README: all listed values are machine-learned estimates of what the stated method would give and should not be cited as calculations or measurements. Some random noise has been added.

According to estimated HSE06, the binding energy (cost of moving the two defects far apart, all species neutral) for the nearest-neighbour configuration of a single vanadium atom replacing Ge and an interstitial Pd atom in SiGe, ordered as zinc blende (the real alloy is random) equals about 0.9 eV.
Method: estimated HSE06; property: pair binding energy (neutral charge states, negative if unbound); structure: Be substituting for Si adjacent to P substituting for Ge in SiGe, ordered as zinc blende (the real alloy is random); value: 1.68 eV.
With estimated HSE06, the capture energy (drop in energy on adding one neutral interstitial to the neutral cluster) for a single S interstitial attached to the dopant-decorated vacancy Be4V in silicon is 5.56 eV.
The table lists the estimated HSE06 total vacancy-dopant binding energy for a single SnSbV defect in germanium (remark: all defects neutral) as 2.2 eV.
Note that the estimated HSE06 trapping energy (energy released when the neutral cluster binds one more neutral interstitial) for the vacancy-centred AlV cluster in Ge with one Na atom in an interstitial position attached is about 1.4 eV.
Estimated HSE06 | the 1NN complex of substitutional Mg on the Ge site with an empty Si lattice site in SiGe, ordered as zinc blende (the real alloy is random) | binding energy (drop in energy from two distant neutral defects to one neutral pair) | 2.18 eV
Here the pairwise binding energy for the C interstitial and the B_Si substitutional defect side by side in SiGe, ordered as zinc blende (the real alloy is random) (remark: all defects neutral) is given by estimated HSE06 as 1.4 eV.
Based on estimated HSE06, the binding energy of the added interstitial for the Na_i defect attached to a vacancy decorated with one S on adjacent substitutional sites in Si (Fd-3m) (remark: all defects neutral) is estimated at 2.7 eV.
In this work, the binding energy (neutral pair relative to its separate neutral parts, positive if bound) for a single La atom replacing Ge immediately neighbouring one Fe atom in place of a host Si atom in SiGe at the estimated HSE06 level is 1.6 eV.
Method: estimated HSE06; property: binding energy (cost of moving the two defects far apart, all species neutral); structure: the Li-on-Si substitution as a nearest neighbour of Ti at an interstitial site in Si (Fd-3m); value: 2.7 eV.
Estimated pairing energy (isolated neutral defects minus neutral pair, positive if bound) for Pt occupying one Si site adjacent to one Cu atom in an interstitial position in SiGe (F-43m) (estimated HSE06): 1.9 eV.
Note that the estimated HSE06 defect-defect binding energy for a complex of an extra Nb atom between lattice sites and the O-on-Ge substitution at nearest-neighbour separation in SiGe, ordered as zinc blende (the real alloy is random) (remark: all defects neutral) is 2.3 eV.
With exchange and correlation described by estimated HSE06, the pair binding strength (energy by which the neutral pair lies below its separate neutral constituents) for Si on the Ge sublattice as a nearest neighbour of C on a host lattice site in Ge (Fd-3m) is 0.1 eV.
The complex binding energy (sum of the two neutral formation energies minus that of the neutral pair) obtained with estimated HSE06 for the nearest-neighbour pair of an interstitial Al atom and H on the Si sublattice in SiGe, ordered as zinc blende (the real alloy is random) is 4.35 eV.
